These calculated values have been blurred a little, so none is exact

crystal; space group; case; method; remark; result
cubic yttrium oxide; -; Vac_Y-Vac_O associate; approximate HSE06; -; (−/2−) thermodynamic transition level above the valence band edge 4.01 eV
monoclinic hafnium oxide; -; Ta_Hf-S_O associate; approximate HSE06; a level of S_O–Ta_Hf may be missing; (+/0) thermodynamic transition level above the valence band edge 4.69 eV
4H-silicon carbide; P6_3mc; Ti_Si-Sc_Si associate; approximate HSE06; at or just beyond a band edge in HSE06; (+/0) thermodynamic transition level above the valence band edge -0.76 eV
2H-tungsten disulfide; P6_3/mmc; O_S-Cl_S associate; approximate HSE06; -; (+/0) thermodynamic transition level above the valence band edge 1.01 eV
IGZO; P2/m; N_O-Al_Zn associate, alloy in an ordered configuration; approximate HSE06; -; (+/0) thermodynamic transition level above the valence band edge 1.07 eV
A-type lanthanum oxide; -; Vac_O-Hf_La associate; approximate HSE06; -; (2+/+) thermodynamic transition level above the valence band edge 4.81 eV
diamond cubic Si; Fd-3m; Ga on Si's site next to a vacancy of Si; approximate HSE06; -; acceptor ionization energy (0/−) 0.45 eV
zinc blende gallium arsenide; F-43m; Vac_As-C_As associate; approximate HSE06; -; (2+/0) thermodynamic transition level above the valence band edge -0.27 eV
carbon; Fd-3m; B_C-B_C associate; approximate HSE06; -; acceptor ionization energy (0/−) 1.93 eV
h-boron nitride; P6_3/mmc; Vac_B-Al_B associate; approximate HSE06; "Al_B–v_B(-2) has rearranged away from the named sites; Al_B–v_B(-3) has rearranged away from the named sites; Al_B–v_B(-3) may not be converged"; (2−/3−) thermodynamic transition level above the valence band edge 4.91 eV
monoclinic ZrO2; P21/c; Si on Zr's site next to Ti on Zr's site; approximate HSE06; the host may rearrange around Si_Zr–Ti_Zr(+2); (2+/+) thermodynamic transition level above the valence band edge 0.37 eV
sapphire (alumina); -; Ti_Al-C_Al associate; approximate HSE06; "C_Al–Ti_Al(-3) has rearranged away from the named sites; C_Al–Ti_Al(-4) has rearranged away from the named sites; the host may rearrange around C_Al–Ti_Al(-4)"; (3−/4−) thermodynamic transition level above the valence band edge 6.53 eV
ordered Hf0.5Zr0.5O2; Pc; Sc_Hf-Al_Hf associate, alloy in an ordered configuration; approximate HSE06; "the host may rearrange around Al_Hf–Sc_Hf(+1); the host may rearrange around Al_Hf–Sc_Hf(0)"; (+/0) thermodynamic transition level above the valence band edge 0.77 eV
ZrSiO4; I41/amd; P on Si's site next to P on Si's site; approximate HSE06; -; (2+/0) thermodynamic transition level above the valence band edge 5.29 eV
w-aluminum nitride; -; Zr_Al-Ca_Al associate; approximate HSE06; -; acceptor ionization energy (0/−) 5.04 eV
wurtzite GaN; P63mc; Al on Ga's site next to C on Ga's site; approximate HSE06; at or just beyond a band edge in HSE06; (+/0) thermodynamic transition level above the valence band edge 3.13 eV
beta-gallium oxide; -; Vac_O-Ca_Ga associate; approximate HSE06; -; (+/−) thermodynamic transition level above the valence band edge 3.19 eV
alpha-quartz silica; -; Sn_Si-F_O associate; approximate HSE06; -; (+/0) thermodynamic transition level above the valence band edge 3.73 eV
bixbyite indium oxide; Ia-3; Ti_In-Mg_In associate; approximate HSE06; -; (+/0) thermodynamic transition level above the valence band edge 0.06 eV